Predictions of a model fitted to DFT (not simulated directly):

Formula & Space group & Functional & Young's modulus [GPa] \\
\hline
hafnium indium phosphide (Hf$_{2}$InP) & R-3m & ML-DFT-r2SCAN & 138 \\